Crystal; Space group; Theory; Remark; Result
P63/mmc Zn(0001) on C2/c Ba2ZnO3(001); -; ML-r²SCAN+rVV10; this method failed a lab check; work of separation 0.8 J m-2
monoclinic Mg₄Al₃; C2/m; ML-r²SCAN; -; shear modulus μ 25 GPa